At the ML-r²SCAN with HSE06 band edges level, a vacant phosphorus site (Va_P) in Na3InP2 (space group P21/c) (remark: further charges may be stable) shows a transition level above valence band (+1/0) of 1.1 eV.